Estimates, from a fitted model

Columns: ML-estimated index of refraction; ML-estimated incompressibility [GPa]; ML-estimated Young modulus [gigapascals]; ML-estimated average atomic volume [Å³ per atom]
RbAsH<sub>2</sub>O<sub>4</sub>, 1.54 25 32.6 14.18
Sr<sub>5</sub>Br<sub>2</sub>O<sub>4</sub>, 1.83 61 81 21.5
(NH<sub>4</sub>)<sub>2</sub>Cu<sub>2</sub>(TeO<sub>4</sub>)<sub>3</sub>, 1.83 31 44.5 11.07
Li<sub>2</sub>Mg<sub>3</sub>ZnSeO<sub>8</sub>, 1.72 110 156 10.07
HfPb<sub>3</sub>F<sub>10</sub>, 1.77 55 61 14.64
CrH<sub>2</sub>Se<sub>2</sub>, 2.56 24 34.7 16.89
Ti<sub>2</sub>C<sub>7</sub>N<sub>6</sub>, 2.17 32 59 13.40
CaY<sub>2</sub>Ge<sub>3</sub>O<sub>10</sub>, 1.80 130 130 13.19
Zn<sub>2</sub>CH<sub>2</sub>O<sub>5</sub>, 1.67 65 71 9.90
RbScMo<sub>2</sub>H<sub>24</sub>O<sub>20</sub>, 1.60 20 27.5 10.16
Sr2CuFeO3Se, 2.46 90 115 15.42
KNaS<sub>0.2</sub>Se<sub>0.8</sub>O<sub>4</sub>, 1.50 33 43.2 15.41
CaPb(BO<sub>3</sub>)<sub>2</sub>, 1.88 110 136 11.51
SrLa<sub>2</sub>O<sub>4</sub>, 2.02 90 123 16.68
Na3HoP2O8 (space group P-3, trigonal), 1.59 68 89 12.51
IrSn<sub>0.13</sub>Se<sub>1.87</sub>, 4.06 110 107 19.78